La15ReO16Se4S8 (Pmm2, No. 25) by ML-r2SCAN meta-GGA => shear modulus of elasticity 34.2 GPa